Properties predicted by machine learning for materials that may not exist (not simulated directly):

We ran ML-r2SCAN+D4 on the (101) surface plane of KCdSiO3(OH) (space group P21, #4) and found that its ionization potential is 5.34 eV.
When a neutral K vacancy in KRhS2 (space group R3m) (K-rich) is calculated with ML-r2SCAN, the formation energy E_f is 2.39 eV.